Calculated results with some random noise added

When the S_O-Ta_Hf complex in monoclinic HfO2 is calculated with approximate HSE06 (remark: S_O–Ta_Hf(+5) may not be converged; the host may rearrange around S_O–Ta_Hf(+5); a level of S_O–Ta_Hf may be missing), the E(+5/+3) − E_VBM is 1.52 eV. When C on Si's site next to Hf on Si's site in low quartz (SiO2) is calculated with approximate HSE06 (remark: C_Si–Hf_Si(-2) can rearrange into a lower defect; C_Si–Hf_Si(-2) has rearranged away from the named sites; the host may rearrange around C_Si–Hf_Si(-2); C_Si–Hf_Si can rearrange into a lower defect), the 0/-2 charge-state transition energy above the VBM is 6.71 eV.